## triclinic In2V2O7 (P-1)
ML-HSE06, on the structure from r2SCAN+U results
electronic dielectric constant: 5.1

## rhombohedral Mg3MnMoO8 (R3m)
ML-DFT-HSE06 results
electronic dielectric constant: 4.0

## orthorhombic HgAlSbSe (I212121)
ML-DFT-r2SCAN results
ε_∞ (r2SCAN): 11

## triclinic LiCuO2 (P-1)
ML-r2SCAN+U and HSE06 results
electronic dielectric constant: 5.2

## hexagonal Ga4SeS3 (P63/mmc)
ML-DFT-HSE06 results
electronic dielectric constant: 6.0

## orthorhombic ScHfSbO6 (Pbcn)
ML-DFT-HSE06 results
electronic dielectric constant: 3.9

## triclinic Cs2MgGe2O8·2H2O (P-1)
ML-DFT-r2SCAN results
electronic dielectric constant: 2.5

## monoclinic Li2Gd4Bi8O19 (C2)
ML-DFT-r2SCAN results
ε_∞ (r2SCAN): 5.1

## orthorhombic Na9Ta4Nb6VO23 (Cmcm)
ML-DFT-r2SCAN results
electronic dielectric constant: 6.5

## orthorhombic Mg2Al4Te8OsS2 (Cccm)
ML-DFT-HSE06 results
electronic dielectric constant: 6.6

## orthorhombic CaMgAlGaO5 (Ima2)
ML-DFT-r2SCAN results
electronic dielectric constant: 3.3

## rhombohedral GST-124 (R3m)
ML-HSE06+D3 results
electronic dielectric constant: 32